YFeRh2 [P-1], (001) face by ML-RPBE => adsorption energy of atomic oxygen at the GGA-RPBE level -1.00 eV
Dy2Zr3Zn2SnRh [P4/mbm], (201) surface by ML-r2SCAN => N adsorption energy (r2SCAN) -2.88 eV
Ba3SrPt3 [R-3], (01-12) face by an ML model of the study of adsorption in HSE06 (starting from r²SCAN+rVV10's structures) => HSE06-calculated sulfur adsorption energy ΔE_S -2.41 eV
CuGa [Pm-3m], (110) face by ML-RPBE => adsorption energy of atomic hydrogen at the GGA-RPBE level 0.23 eV
SrCu9Au4 [P-31m], (2-1-12) face by ML-RPBE => DFT-RPBE OH adsorption energy -0.66 eV
Sc4Sb3Te [Cmmm], (010) face by an ML model of the study of adsorption in HSE06+D4 (starting from r²SCAN+rVV10's structures) => ΔE_ads(CO) at the HSE06-D4 level -0.79 eV
BaSnBi [Cmcm], (010) face by ML-RPBE => adsorption energy of atomic hydrogen at the GGA-RPBE level 0.24 eV
Cs2Co3Sb3 [P63/mcm], (0001) face by ML-RPBE => DFT-RPBE OOH adsorption energy 2.77 eV
AgMg2AlTe4 [Pmn21], (010) face by an ML model of the study of adsorption in HSE06+D4 (starting from r²SCAN's structures) => ΔE_ads of F (HSE06-D4) 0.10 eV
MnCu4In [Cmcm], (010) face by ML-RPBE => DFT-RPBE CO adsorption energy -0.59 eV
YAu2Zn5 [Immm], (100) face by ML-r2SCAN => *CO adsorption energy ΔE from r2SCAN -0.89 eV
FeGa2O6 [P-31m], (11-22) face by ML-r2SCAN => S adsorption energy (r2SCAN) 0.05 eV
CoSi4MoW4 [I4/mmm], (112) face by ML-RPBE => DFT-RPBE OH adsorption energy -0.89 eV
SrNiPb3 [Cmmm], (010) surface by ML-RPBE => adsorption energy of atomic hydrogen at the GGA-RPBE level 0.09 eV
Sc4HfRu5 [P4/mmm], (112) face by an ML model of the study of adsorption in HSE06+D4 (starting from r²SCAN+rVV10's structures) => ΔE_ads(COOH) at the HSE06-D4 level -2.86 eV
BaNiPrNbO6 [P-1], (1-12) face by ML-RPBE => adsorption energy of atomic sulfur at the GGA-RPBE level 0.11 eV
Nd2Mg4Zn2Cu3 [Pmmn], (001) face by ML-r2SCAN => H adsorption energy (r2SCAN) -0.67 eV
V5Ge2P3Rh5 [P-1], (1-20) face by ML-r2SCAN => O adsorption energy (r2SCAN) -1.52 eV
Zr4Ca2O [C2/m], (31-1) face by ML-BEEF-vdW, on RPBE's structures => E_ads(O) from BEEF-vdW -3.36 eV
NbNi3 [I4/mmm], (112) face by ML-r2SCAN => S adsorption energy (r2SCAN) -2.59 eV
BiMnO2 [P4/mmm], (001) face by ML-r2SCAN => *NH3 adsorption energy ΔE from r2SCAN -0.61 eV
Sc2BC2 [I4/mmm], (001) face by an ML model of the study of adsorption in HSE06 (starting from r²SCAN's structures) => adsorption energy E_ads of CO calculated with the HSE06 hybrid functional -1.48 eV
Ca2YGe4P2IrPd7 [Pmmn], (001) face by ML-RPBE => adsorption energy of atomic hydrogen at the GGA-RPBE level -0.12 eV
MnGa [Pm-3m], (110) face by ML-RPBE => DFT-RPBE OH adsorption energy -0.06 eV